Estimated by a model fitted to DFT

Compound	Symmetry	System	Functional	Remark	Result
2H-MoS2	P63/mmc	complex of Li on the Mo site and Si on the Mo site	estimated HSE	shallow levels aren't counted	acceptor level (0/−1) below Ec 1.24 eV
polar orthorhombic HfO2	Pca21	complex of Lu on the Hf site and N on the O site	estimated HSE	shallow levels aren't counted	transition level (+4/+2) below Ec 4.89 eV